ML estimates (not simulated directly):

crystal; space group; case; functional; remark; (+1/0) defect level above the top of the valence band [eV]
ZnS₂O₅; Pbcn; vanadium substitutional on oxygen; ML-HSE06; further charges may be stable; 2.43
Be2Cd2AgAuSe5; P-4m2; Y on Cd's site; ML-DD-RSH-CAM; further charges may be stable; 1.44
CaCo2O4; Pnma; La on Ca's site; ML-HSE06; further charges may be stable; 2.40
La₄N₂Se₃; C2/c; bromine substitutional on selenium; ML-HSE06; further charges may be stable; 2.41
In₂SiGeS₆; P1̄; antimony substitutional on germanium; ML-r2SCAN+rVV10 with HSE06 band edges; further charges may be stable; 1.65
SiC; P6₃mc; oxygen substitutional on carbon; ML-DD-RSH-CAM; further charges may be stable; 2.67
CuMgO₂; R3̄m; magnesium antisite on the copper site; ML-HSE06; further charges may be stable; 1.78
Sr₃SiP₄; Pnma; platinum substitutional on silicon; ML-r2SCAN; further charges may be stable; 0.44
BP; F4̄3m; interstitial hydrogen; ML-HSE06; further charges may be stable; 1.15
Sr₂CeNpAs₄; P2/m; zinc substitutional on strontium; ML-r2SCAN+rVV10 with HSE06 band edges; further charges may be stable; 0.13
Ga₂TiO₅; Pnma; titanium antisite on the gallium site; ML-r2SCAN with HSE06 band edges; further charges may be stable; 3.86
Cu₂CdSnS₄; I4̄2m; gadolinium substitutional on cadmium; ML-DD-RSH-CAM; "further charges may be stable; 4f levels left out"; 1.60
HgCdTe2; P3m1; In on Cd's site; ML-DD-RSH-CAM; further charges may be stable; 0.85
NaZn₂AlO₄; I4̄2m; bromine substitutional on oxygen; ML-DD-RSH-CAM; further charges may be stable; 5.68
ZrS2; R-3m; interstitial H; ML-r2SCAN+rVV10 with HSE06 band edges; further charges may be stable; 1.65
ZnThO₃; R3̄; oxygen self-interstitial; ML-HSE06; further charges may be stable; 0.60
Mg₂Si₂As₃P; C2; aluminum substitutional on magnesium; ML-HSE06; further charges may be stable; 1.81
KP₂; C2/m; oxygen substitutional on phosphorus; ML-HSE06; further charges may be stable; 0.43
Sm₂SiO₅; C2/c; missing silicon atom; ML-HSE06; "further charges may be stable; 4f levels left out"; 1.95
GeS₂; I4₁/acd; manganese substitutional on germanium; ML-HSE06; further charges may be stable; 0.24
Cd₃BeS₄; P4̄3m; aluminum substitutional on beryllium; ML-r2SCAN with HSE06 band edges; further charges may be stable; 2.74
ZnIn₂Se₂S₂; R3̄m; missing sulfur atom; ML-r2SCAN+rVV10 with HSE06 band edges; further charges may be stable; 0.86
Ca₂PbZrO₆; R3̄; interstitial lithium; ML-DD-RSH-CAM; further charges may be stable; 4.50
Sr₂GaSbO₆; I4/m; nitrogen substitutional on oxygen; ML-DD-RSH-CAM; further charges may be stable; 2.33
BiAsS; P213; S vacancy; ML-DD-RSH-CAM; further charges may be stable; 0.45
Ag2O(SeO3)2; Pba2; C on O's site; ML-r2SCAN+rVV10 with HSE06 band edges; further charges may be stable; 0.98
AuAsO₄; C2/c; tellurium substitutional on arsenic; ML-r2SCAN with HSE06 band edges; further charges may be stable; 2.22
Cu₂HfTe₂Se; C2/m; vanadium substitutional on hafnium; ML-r2SCAN with HSE06 band edges; further charges may be stable; 0.01
Bi₂In₄Te₉; P3̄c1; tellurium antisite on the bismuth site; ML-r2SCAN with HSE06 band edges; further charges may be stable; 0.52
Ac₂P₃N₇; C2/c; nitrogen antisite on the actinium site; ML-HSE06; further charges may be stable; 0.79
FeI₃; P3̄1m; interstitial hydrogen; ML-r2SCAN+rVV10 with HSE06 band edges; further charges may be stable; 0.95
kotoite (Mg₃(BO₃)₂); -; beryllium substitutional on boron; ML-r2SCAN with HSE06 band edges; further charges may be stable; 0.82